Compound & Symmetry & System & Functional & Remark & Result \\
\hline
V3Pd on β-Ga2O3(100) & - & - & ML-DFT-r2SCAN & - & γ_int -0.17 J/m^2 \\
melt-quenched amorphous AlTaLaOxNy (Al:Ta:La = 54:27:19, O:N = 66:34) & - & - & ML-DFT-r2SCAN & a learned potential made the glass & estimated bandgap with tail states 2.89 eV \\
ReNiFeB6(10-11) surface & P-3m1 & - & ML-DFT-r2SCAN & - & surface energy σ 2.37 J/m^2 \\
orthorhombic perovskite-structured LaInO3(001) with a V(110) overlayer & - & - & ML-r2SCAN+rVV10 with HSE06 band edges & - & Schottky barrier height for electrons 0.61 eV \\
LiAlAs2(101) surface & Pca2_1 & - & ML-DFT-r2SCAN & - & surface energy σ 0.51 J/m^2 \\
Fr3K4Rb9Cl16 & Cmmm & - & ML-DFT-HSE06 & - & estimated band gap 5.93 eV \\
ScTiFeO6 & Fddd & - & ML-r2SCAN+U & - & ΔHf -2.57 eV per atom \\
bismuth metaphosphate & Cc & - & ML-r2SCAN+U & without LO-TO splitting & highest-frequency Γ mode without LO–TO splitting 1313 cm⁻¹ \\
Sr7Hf(BO3)6 & R-3 & interstitial O & ML-r2SCAN with HSE06 band edges & further charges may be stable & acceptor ionization energy (0/−) 2.34 eV \\
HfTe2 bilayer & - & - & ML-r2SCAN+rVV10 & this method failed a lab check & separation energy per unit area 0.310 J/m^2 \\
dicobalt silicide(11-21) surface & P-62m & - & ML-RPBE & - & HCOO adsorption energy (RPBE) -1.24 eV \\
CdF2(111) [Fm-3m] on top of WS2(0001) [P6_3/mmc] & - & - & ML-r2SCAN+rVV10 & this method failed a lab check & work of separation per unit area 0.34 J/m^2 \\
Ti-terminated Mn5Si3-structured Ti5Si3(10−11) with a CuAu(101) overlayer & - & - & ML-r2SCAN+rVV10 & this method failed a lab check & interface separation energy 3.23 J/m^2 \\
CaTi(AlO3)2(01-12) surface & R-3 & - & ML-DFT-r2SCAN & - & valence band maximum below the vacuum level 6.77 eV \\
AlTiTaO6 & P321 & - & ML-DFT-r2SCAN & - & electron band mass 2.9 m_e \\
crystalline Ru3Al electrode on ZrO2 & - & - & ML-DFT-r2SCAN & a learned potential made the glass & work of adhesion Wad for rigid separation 1.95 J/m^2 \\
Pd8Al2Ge & C2/m & - & ML-DFT-r2SCAN & - & modulus of elasticity in shear 39.2 GPa \\
NaBiTi2Te6 & R3 & - & ML-DFT-r2SCAN & - & estimated band gap 0.51 eV \\
Nb2Co9SnPd6Ru6 & P4mm & - & ML-DFT-r2SCAN & - & estimated band gap 0.00 eV \\
Hf(10-10)/1L-WSi2N4 junction & - & - & ML-r2SCAN+rVV10 with HSE06 band edges & this method failed a lab check & Schottky barrier height for electrons 0.28 eV \\
VRhGa & Pnma & - & ML-DFT-r2SCAN & - & ΔHf -0.51 eV per atom \\
Os(0001)/1L-BiOBr junction & - & - & ML-r2SCAN+rVV10 & - & work of adhesion W_adh for rigid separation 0.50 J/m^2 \\
YCo4Ni4S3O17 & P-1 & - & ML-DFT-HSE06 & - & estimated band gap 4.02 eV \\
amorphous Co81B13Ta6 & - & - & ML-DFT-r2SCAN & a learned potential made the glass & E_form 0.05 eV per atom \\